Task: estimate the ML-HSE06 with spin–orbit coupling result for the Cd₀.₂₅Mg₀.₇₅Se₀.₆₈₇₅Te₀.₃₁₂₅/CdS₀.₄₃₇₅Se₀.₅₆₂₅ heterojunction on a (110) GaSb substrate (remark: this method failed a lab check).
Answer: hole barrier from the first layer into the second 0.12 eV

Task: estimate the ML-r2SCAN+rVV10 result for Co₂MnSi(211) on a MoSi₂(101) substrate (remark: this method failed a lab check).
Answer: work of separation 4.07 J/m²

Q: What does ML-r²SCAN give for amorphous Si₂₉.₉Ca₁₁.₆O₃₂.₈N₂₅.₇ (remark: a learned potential made the glass)?
A: The static dielectric constant is 8.9.

Task: estimate the ML-r²SCAN result for LaPdIrCo (R3m).
Answer: shear modulus 39.9 GPa

Task: estimate the ML-r²SCAN result for cubic ScZrF₆ (Fm3̄m).
Answer: estimated band gap 0.00 eV

Q: What does ML-r2SCAN+rVV10 with HSE06 band edges give for Cmcm CaAg(001) on F-43m ZnTe(110) (remark: this method failed a lab check)?
A: The electron barrier is 0.96 eV.

Task: estimate the ML-r²SCAN result for orthorhombic Zr₂TiN (Cmcm).
Answer: resistivity at 300 K 45.3 μΩ cm

Task: estimate the ML-GGA-PBEsol result for tetragonal Mo₃Mn₄RuIr₂ (P4/mmm).
Answer: estimated band gap 0.00 eV

Task: estimate the ML-r²SCAN result for Y2MgTi9Ag3Ge7 (I4/mmm).
Answer: formation energy -0.58 eV/atom

Task: estimate the ML-r²SCAN result for monoclinic SrZn₂Al₂N₄ (Cm).
Answer: electronic permittivity 5.38

Q: What does ML-r2SCAN+rVV10 with HSE06 band edges give for Fm-3m CaO(100) on R3m InGaZnO4(11-20)?
A: The valence offset (film less substrate) is 0.18 eV.

Q: What does ML-r²SCAN give for orthorhombic Sc₃HfZn₄ (Pmma)?
A: The estimated band gap is 0.00 eV.

Q: What does ML-r2SCAN+rVV10 with HSE06 band edges give for the monolayer BiOBr/Pd(100) interface (remark: this method failed a lab check)?
A: The electron barrier is -0.23 eV.

Task: estimate the ML-DD-RSH-CAM result for substitutional Sn on the Ga site in monoclinic InGa₂As₃ (Cc) (remark: further charges may be stable).
Answer: transition level above valence band (+1/0) 1.08 eV

Task: estimate the ML-r²SCAN result for triclinic La₆SnO₁₂ (P1̄) (remark: without LO-TO splitting).
Answer: highest zone-center phonon 612 cm-1

Q: What does ML-HSE06 give for monoclinic SrTi(AsO₄)₂ (021) (C2/m) (from the bulk band edges)?
A: The ionization potential is 9.04 eV.

Q: What does ML-HSE06 give for monoclinic AgTi₆Nb₃O₂₀ (C2)?
A: The estimated band gap is 3.02 eV.

Q: What does ML-r2SCAN+rVV10 give for Be(0001) on La-ended La2SiO5(010) (X1 oxyorthosilicate structure) (remark: this method failed a lab check)?
A: The work of separation is 0.95 J/m².

Q: What does ML-r²SCAN give for a neutral vacancy on the Ni sublattice in cubic Ti₆NiEu (Pm3̄) (Ni-rich)?
A: The formation energy is 2.53 eV.

Task: estimate the ML-r²SCAN result for hexagonal ordered Zr₀.₅Ti₀.₅Mn₂ (P6₃mc).
Answer: mean linear thermal expansion at 300 K 11.4 ppm/K

Task: estimate the ML-r2SCAN with HSE06 band edges result for an interstitial Li atom in tetragonal AuBS₂ (I4̄2d) (Δμ at the growth limit of lowest defect ΔH_f) (remark: further charges may be stable).
Answer: formation energy with Fermi level in mid gap 2.23 eV

Task: estimate the ML-r2SCAN with HSE06's shift result for amorphous Ti-La-Al-O (cation ratio Ti:La:Al = 45:40:15) (remark: a learned potential made the glass; this method failed a lab check).
Answer: estimated Tauc gap 4.52 eV

Q: What does ML-r2SCAN+rVV10 give for amorphous Si56Ge37B7 oxynitride with 32% N (remark: a learned potential made the glass)?
A: The formation energy is -1.85 eV/atom.

Task: estimate the ML-r2SCAN+rVV10 result for amorphous Ba45Zr31Ta21Al3 oxide (remark: a learned potential made the glass).
Answer: density 5.81 g/cm³

Q: What does ML-r2SCAN+rVV10 give for Sr(111) on OsB2(210) (ruthenium diboride structure) (remark: this method failed a lab check)?
A: The work of separation is 2.54 J/m².

Task: estimate the ML-r2SCAN+rVV10 result for Li5MgPd3GeAs2 (Imm2).
Answer: estimated band gap 0.00 eV

Task: estimate the ML-r²SCAN result for orthorhombic Ba₂CrS₄ (Pnma) (remark: without LO-TO splitting).
Answer: highest zone-center phonon 464 cm-1

Q: What does ML-r2SCAN, quasi-harmonic to first order give for cubic Mg₄P₆N₁₂Te (I4̄3m)?
A: The mean linear thermal expansion at 300 K by r2SCAN is 2.4 10⁻⁶/K.

Task: estimate the ML-r²SCAN result for tetragonal Sb₂InGe₂ (100) (P4/mbm).
Answer: work function 4.41 eV

Task: estimate the ML-r2SCAN+rVV10 result for a bilayer of PdSeS (remark: this method failed a lab check).
Answer: work of separation 0.413 J/m²

Task: estimate the ML-r2SCAN+rVV10 result for amorphous B₃₈.₃La₃.₃O₅₀.₂N₈.₂ (remark: a learned potential made the glass).
Answer: Young's modulus 54 GPa

Q: What does ML-r²SCAN give for tetragonal TaCrRe₂Pd₂Au (001) (I4̄m2)?
A: The surface energy is 1.55 J/m2.